P2$_1$2$_1$2$_1$ BaGeO$_3$ (001) on top of P6$_3$/mmc Li$_3$P (0001) | ML-r²SCAN+rVV10 (remark: this method failed a lab check) | work of separation: 0.85 J/m²
P6$_3$mc AlN (10$\bar{1}$0) on top of P2$_1$/c HfO$_2$ (10$\bar{1}$) | ML-r²SCAN+rVV10 (remark: this method failed a lab check) | work of separation: 2.32 J/m²